These calculated values have been blurred a little, so none is exact.

The approximate DFT-HSE06 (0/-) CTL below the CBM for a N-on-O substitution neighboring a Hf-on-Al substitution (N_O–Hf_Al) in theta-Al2O3 is 0.61 eV.
Here the association energy for Fermi level at the conduction band minimum (> 0 is attractive) for a Ga vacancy defect neighboring a Ge-on-Ga substitution (Vac_Ga–Ge_Ga) in wurtzite GaN is given by approximate DFT-HSE06 as about 1.25 eV.
For the Si-on-Si0.75Ge0.25(001) heterojunction with Be incorporated on an interfacial Ge or Si lattice site (1.66×10¹⁴ per cm²) (remark: the alloy is an ordered stand-in), the bulk-to-interface segregation energy ΔE_seg (Si0.75Ge0.25 bulk reference) at the approximate DFT-HSE06 level of theory is about -0.01 eV.
As for TaB on Si(111) (remark: this method failed its lab check), the n-SBH with approximate r2SCAN with HSE06 band edges comes out at 0.2 eV.
Density functional theory with approximate r2SCAN+rVV10 puts the work of separation without relaxation for monolayer MoSSe (S side down) on NbS2 at 0.57 J/m^2.
For 1L BiOBr in contact with NbSe2 (remark: this method failed a lab check: a barrier's change between two contacts, against spectra), we find the approximate r2SCAN+rVV10 with HSE06 band edges p-SBH to be 2.18 eV.
With the approximate DFT-r2SCAN functional, the association energy for (Ge_Si-Li_i)^{•} formed from Ge_Si^{×} + Li_i^{•} (> 0 is attractive) for the Li interstitial neighboring a Ge-on-Si substitution (Li_i–Ge_Si) in low quartz (SiO2) works out to about 0.5 eV.
The approximate DFT-r2SCAN value of the migration energy for two-dimensional diffusion in the (0 0 1) plane for diffusion of interstitial K in hexagonal La2O3 (P-3m1, No. 164, +1 charge state) is 1.79 eV.
The value we adopt for the approximate r2SCAN (VASP, on a learned potential's structure, coarse mesh, spin orbit: True) segregation energy normalised per defect of a Σ5(210) grain boundary in Ir with substitutional S at the loose site is -2.3 eV.
Approximate r2SCAN+rVV10 with HSE06 band edges predicts the valence band offset ΔEv (positive if lower in the substrate) for ZnIn2Te4(100)/AlSb(100) to be about 0.01 eV.
Approximate DFT-r2SCAN predicts the bulk-to-interface segregation energy ΔE_seg (Si0.25Ge0.75 bulk reference) for interstitial copper at the interface of germanium grown on (001)-oriented Si0.25Ge0.75 (0.79×10¹⁴ per cm²) (remark: another sort of site lies lower; the alloy is an ordered stand-in) to be 0.02 eV.
Checked the approximate DFT-HSE06 bulk-to-interface segregation energy ΔE_seg (Si0.5Ge0.5 bulk reference) for substitutional Sn on Ge or Si sites at the Si0.5Ge0.5/Si(110) interface (1.19×10¹⁴ per cm²) (remark: the alloy is an ordered stand-in) and got -0.03 eV.
